However they are worded, all statements below give machine-learned estimates of the named method's results, not calculations or measurements. Some random noise has been added.

This section concerns the Ga(010)/Ta-ended tungsten carbide-type TaN(10-11) junction incorporating a sheet density of 3.7e14 Cl atoms per cm² (remark: this method has passed no lab check, and failed one on pairs that react), whose relaxed work of separation (cost per unit area of detaching the film, with the impurity on the more favourable face) in ML-estimated r2SCAN+rVV10 is 1.54 J/m².
[ML-estimated r2SCAN] The interface segregation energy (lowest-energy interface site minus semiconductor bulk site) for the Zn-on-Si substitution at the interface of SiGe(001) with an overlayer of Pt3Si (remark: an idealized interface) is about -0.6 eV.
At the ML-estimated HSE06 level, the defect-pair binding energy for F at an interstitial site and the Se monovacancy on neighbouring sites in bulk 2H-WSe2 (remark: all defects neutral) is about 3.07 eV.
Estimated interstitial trapping energy for an interstitial Pd atom held at a single In2V defect in germanium (remark: all defects neutral) (ML-estimated HSE06): 2.12 eV.
The neutral-pair binding energy that ML-estimated HSE06 assigns to Ni at an interstitial site directly beside the Ni-on-Si substitution in silicon is about 1.5 eV.
Density functional theory with ML-estimated r2SCAN puts the relaxed work of separation (impurity left on the energetically preferred surface) for Fe2P-type Pd2Si(10-11) coated with Ta(110), with an amount of Ti equivalent to 1 ML at the boundary (remark: not checked against measurements) at about 3.27 J/m².
Method: ML-estimated r2SCAN; property: dopant segregation energy (positive if the dopant prefers the semiconductor interior to every interface site); structure: an interstitial Cr atom at the plane of contact between Ir and Si(001) (remark: an idealized interface); value: about -2.4 eV.
In ML-estimated r2SCAN, the interface segregation energy associated with interstitial Co at the junction of ScGa3 and Si(110) (remark: an idealized interface) is -2.3 eV.
Going by ML-estimated HSE06, the association energy (energy released on pairing, with all species neutral) for the 1NN complex of a substitutional Be atom with one La atom in place of a host Si atom in Si should be 1.86 eV.
[ML-estimated HSE06] The binding energy (neutral pair relative to its separate neutral parts, positive if bound) for the first-neighbour pair formed by Li at an interstitial site and an extra Li atom between lattice sites in Ge (Fd-3m) is 1.0 eV.
For a pair of adjacent defects in germanium comprising substitutional Bi and interstitial C, the ML-estimated HSE06 defect binding energy (pair and separate parts all uncharged, positive means bound) is 0.8 eV.
Property: dopant segregation energy (best interface site relative to the semiconductor interior, negative if the interface is preferred); system: a single C atom replacing Si at the interface of Hf2Pd on Si(001) (remark: an idealized interface); ML-estimated r2SCAN value: -2.13 eV.
The ML-estimated HSE06 number for the pair binding energy (neutral charge states, negative if unbound) of a single Sc interstitial with an interstitial O atom as its nearest neighbour in rutile TiO2 is about 2.7 eV.
